# Approximate values from a learned model for possibly hypothetical materials (not first-principles results)

Within ML-r²SCAN, CdTe (110) with a PtGe overlayer is found to have an interfacial energy γ of 0.79 J/m^2.
SiGe (001) with a Gd5Si3 overlayer was studied in ML-r²SCAN, where its interfacial energy γ equals 0.08 J/m^2.
AlN (10-10) with an AuGa overlayer was studied in ML-r²SCAN, where its interfacial energy γ equals 1.70 J/m^2.
Within ML-r²SCAN, c-BN (001) with a NbNi3 overlayer is found to have an interfacial energy γ of 3.89 J/m^2.